# Output of a DFT surrogate for materials that may not exist

Calculations on NiPt<sub>12</sub>Rh<sub>9</sub>Ru<sub>2</sub> (P-3m1, No. 164) with ML-r2SCAN meta-GGA yield a ΔH<sub>f</sub> of -0.02 eV per atom. With ML-r2SCAN+U, we obtain for Sr2Gd2Cu2Ti2O11 (P-1) a ΔH<sub>f</sub> of -2.99 eV per atom.